- Hg0.1875Zn0.8125S0.375Te0.625/MgS0.5625Te0.4375 on InP(110): ML-HSE06+SOC (remark: this method failed a lab check) hole barrier from Hg₀.₁₈₇₅Zn₀.₈₁₂₅S₀.₃₇₅Te₀.₆₂₅ into MgS₀.₅₆₂₅Te₀.₄₃₇₅ 0.67 eV
- Hg0.0625Mg0.9375Se/InAs0.75P0.25 on In0.0625Al0.9375Sb(001): ML-HSE06+SOC (remark: this method failed a lab check) hole barrier from Hg₀.₀₆₂₅Mg₀.₉₃₇₅Se into InAs₀.₇₅P₀.₂₅ -1.36 eV
- SiGe (Ge fraction 0.84375)/In₀.₆₈₇₅Al₀.₃₁₂₅As₀.₅P₀.₅ heterojunction, strained to Ge (001): ML-HSE06+SOC (remark: this method failed a lab check) hole barrier from Si₀.₁₅₆₂₅Ge₀.₈₄₃₇₅ into In₀.₆₈₇₅Al₀.₃₁₂₅As₀.₅P₀.₅ 0.66 eV
- In₀.₁₈₇₅Al₀.₇₅Ga₀.₀₆₂₅As₀.₁₈₇₅P₀.₈₁₂₅/AlGaP (Al fraction 0.6875) heterojunction, strained to GaAs (001): ML-HSE06+SOC (remark: this method failed a lab check) hole barrier from In₀.₁₈₇₅Al₀.₇₅Ga₀.₀₆₂₅As₀.₁₈₇₅P₀.₈₁₂₅ into Al₀.₆₈₇₅Ga₀.₃₁₂₅P -0.03 eV